Crystal	Functional	Remark	Separation work [J m⁻²]
double-layer Bi3Se4	ML-r2SCAN+rVV10	this method failed a lab check	0.315
bilayer NbTe2Cl2	ML-r2SCAN+rVV10	this method failed a lab check	0.247
double-layer Sb2AsS2	ML-r2SCAN+rVV10	this method failed a lab check	0.388
double-layer V2Te2O7F2	ML-r2SCAN+rVV10	this method failed a lab check	0.795
double-layer Cs2WS4	ML-r2SCAN+rVV10	this method failed a lab check	0.222
double-layer AgSe	ML-r2SCAN+rVV10	this method failed a lab check	0.383
double-layer SnTe2S6	ML-r2SCAN+rVV10	this method failed a lab check	0.270
double-layer YS2	ML-r2SCAN+rVV10	this method failed a lab check	0.364